Estimates, from a fitted model

Columns: ML-estimated lattice thermal conductivity [W/(m K)]; ML-estimated bulk modulus B [GPa]; ML-estimated characteristic Debye temperature [K]; ML-estimated melting point [kelvins]
AgGa3 = 1.2 66 236 487
Nd4OsCd = 1.4 57 180 1144
CuIn0.71Al0.29Te2 = 3.7 45.8 202 1087
YbMg2Ge2 = 3.5 57 297 1369
LiAlOs2 = 15 204 379 1932